Estimates, from a fitted model

Columns: ML-estimated bandgap [eV]; ML-estimated room-temperature thermal conductivity [W/mK]; ML-estimated highest phonon frequency ω_max [cm⁻¹]; ML-estimated elastic modulus E [GPa]; ML-estimated melting point [kelvin]
Na₂.₉₇K₀.₀₃Sb 1.1 1.70 200 32 1100
Mn3Ga6Sn2PtS18 1.9 1.71 410 52 1200
Sr₃Ce₂C₅O₁₅Br₂ 3.7 1.71 1600 80 1300
Te0.94PbSe0.06 0.29 1.70 37 60 1200
CaHOF 7.6 6.4 2800 59 1100
Ca2Pd3O8 1.4 6.8 610 140 1500
CuFe₂Se₀.₉S₂.₁ 0.42 5.0 380 60 1200
Na₂MnSn₂S₆ 1.9 1.20 370 34 950